Estimated by a model fitted to DFT

P4/nmm Ta2Se(001) on I-43m Li3NbO4(110) / surrogate r²SCAN+rVV10 (remark: this method failed a lab check: work of separation) / work of separation 0.33 J/m²
In(110)/Zr(0001) interface / surrogate r²SCAN+rVV10 / work of separation 2.56 J/m²
Ca(111)/B-ended VB2(0001) / surrogate r²SCAN+rVV10 (remark: this method has passed no lab check, and failed one on pairs that react) / work of separation 3.28 J/m²
MgAg(100)/LaBr3(11-20) interface / surrogate r²SCAN+rVV10 (remark: this method failed a lab check: work of separation) / work of separation 0.43 J/m²
Fm-3m NaBr(100) on Fm-3m NaF(100) / surrogate r²SCAN+rVV10 / work of separation 0.23 J/m²
HoTl(100)/NdS(100) interface / surrogate r²SCAN+rVV10 / work of separation 1.5 J/m²
P63/mmc PtSb(10-10) on Pnnm OsAs2(010) / surrogate r²SCAN+rVV10 (remark: this method failed a lab check: work of separation) / work of separation 1.86 J/m²
Zn(0001)/ScBO3(10-14) interface / surrogate r²SCAN+rVV10 (remark: this method failed a lab check: work of separation) / work of separation 0.55 J/m²
Pnma Ca2SiO4(010) on Pca21 HfO2(210) / surrogate r²SCAN+rVV10 / work of separation 2.54 J/m²
hexagonal C(0001)/ZnO(0001)A interface / surrogate r²SCAN+rVV10 (remark: this method failed a lab check: work of separation) / work of separation 0.43 J/m²
cubic TaN(100)/Cr(110) interface / surrogate r²SCAN+rVV10 / work of separation 3.01 J/m²
LaRh2(111)/FePd(101) interface / surrogate r²SCAN+rVV10 / work of separation 2.87 J/m²
Li(110)/Ta2O5(110) / surrogate r²SCAN+rVV10 (remark: this method failed a lab check: a work of adhesion's change between two substrates) / work of separation 2.15 J/m²
tetragonal YSi2(001)/TaN(11-20) (P-62m) interface / surrogate r²SCAN+rVV10 / work of separation 1.88 J/m²
Ru(10-10)/ZnCl2(100) interface / surrogate r²SCAN+rVV10 (remark: this method failed a lab check: work of separation) / work of separation 1.3 J/m²
Bi(0001)/Ti-ended Ti5Si3(0001) / surrogate r²SCAN+rVV10 (remark: this method has passed no lab check, and failed one on pairs that react) / work of separation 2 J/m²
P63/mcm Sc5Ge3(0001) on Pm-3m LaSn3(111) / surrogate r²SCAN+rVV10 / work of separation 1.81 J/m²
Y3Ge5(001)/Cu(100) interface / surrogate r²SCAN+rVV10 / work of separation 2.3 J/m²
Ca2Ta2O7(100)/LaN(100) interface / surrogate r²SCAN+rVV10 / work of separation 1.54 J/m²
Hf3Ge(110)/HfSiO4(101) interface / surrogate r²SCAN+rVV10 (remark: this method failed a lab check: work of separation) / work of separation 2.29 J/m²
Cu6Sn5(100)/LaNi2(110) interface / surrogate r²SCAN+rVV10 / work of separation 2.67 J/m²
NbRu(101)/cubic GaN(100) interface / surrogate r²SCAN+rVV10 (remark: this method failed a lab check: work of separation) / work of separation 5.02 J/m²
Ti2GaN(0001)/Co2FeAl(111) interface / surrogate r²SCAN+rVV10 / work of separation 4.98 J/m²
K2PdCl4(001)/MgH2(110) interface / surrogate r²SCAN+rVV10 / work of separation 0.07 J/m²